Values estimated by a neural network for known or invented materials.

ML-DFT-HSE06 run on Dy4O5Se (space group P-3m1), interstitial Se (remark: further charges may be stable; 4f levels left out) finished: (+1/0) donor level above the valence band = 0.75 eV
ML-DFT-HSE06 run on Rb4Th2(P2Se6)3 (space group P-1), F on Se's site (remark: further charges may be stable) finished: (+1/0) donor level above the valence band = 1.14 eV
ML-r2SCAN with HSE06 band edges run on spinel ZnSc2O4, Co_Zn (remark: further charges may be stable) finished: (+1/0) donor level above the valence band = 1.72 eV
ML-DFT-HSE06 run on NaNO (space group P21/c), F_O (remark: further charges may be stable) finished: (+1/0) donor level above the valence band = 1.39 eV
ML-DFT-HSE06 run on Cu2CdGeSe4 (copper cadmium germanium selenide) (space group I-42m), In_Cd (remark: further charges may be stable) finished: (+1/0) donor level above the valence band = 0.85 eV
ML-r2SCAN with HSE06 band edges run on NaPbB5O9 (space group P21/c), N on O's site (remark: further charges may be stable) finished: (+1/0) donor level above the valence band = 0.96 eV
ML-r2SCAN+rVV10 with HSE06 band edges run on Cd8Te7Se (space group F-43m), In on Cd's site (remark: further charges may be stable) finished: (+1/0) donor level above the valence band = 1.40 eV
ML-DFT-HSE06 run on Cd2ZnSe3 (space group Imm2), Nd_Cd (remark: further charges may be stable; 4f levels left out) finished: (+1/0) donor level above the valence band = 1.72 eV